Surrogate-model predictions

monoclinic NbAs2 (20-1) covered by orthorhombic AuSn4 (001) by surrogate r2SCAN+rVV10 -> work of separation 1.3 J/m²
Pnma PdGe(101) on P-62m CaAgAs(10-10) by surrogate r2SCAN+rVV10 (remark: this method failed a lab check: work of separation) -> work of separation 1.8 J/m²
tetragonal CsAgO (101) covered by α-BiNbO4 (010) by surrogate r2SCAN+rVV10 -> work of separation 0.9 J/m²
rhombohedral Sb2Te2Se (0001) covered by cubic VH2 (110) by surrogate r2SCAN+rVV10 (remark: this method failed a lab check: work of separation) -> work of separation 0.7 J/m²